Crystal, Symmetry, Theory, Modulus of elasticity in shear [GPa]
Mo6Ni3Co2Ba3O27, "P3m1, no. 156", ML-r2SCAN, 39
BaAuAl2, Cmcm, ML-r2SCAN, 30
La3Y2Ca3, P63/mcm, ML-r2SCAN, 14
Th2Fe2Ni3Ge2Bi, "Pmm2, no. 25", ML-r2SCAN, 47
PtNi2O4, "Pbam, no. 55", ML-r2SCAN, 76
ZnTi2Si3, "Imm2, no. 44", ML-r2SCAN, 88
KScHNdP2O9, "P-1, no. 2", ML-r2SCAN+U, 41
Si2O3F2, "P6mm, no. 183", ML-r2SCAN, 21
Pd2Cu4Mg3Ca, "P4/nmm, no. 129", ML-r2SCAN, 27
BeZnAgBSe4, "I-4, no. 82", ML-r2SCAN+rVV10, 33
N6H4Br2, "P2_1/c, no. 14", ML-r2SCAN+rVV10, 8
MgCu2SiSe4, "I-4, no. 82", ML-PBEsol, 25
MnZn4Se5, "R3m, no. 160", ML-r2SCAN, 26
RbPb2IO6, P21/c, ML-r2SCAN, 19
Ir4Y2Ge3As, "P-4m2, no. 115", ML-r2SCAN, 55
Mg2CO4, "Pbam, no. 55", ML-r2SCAN, 77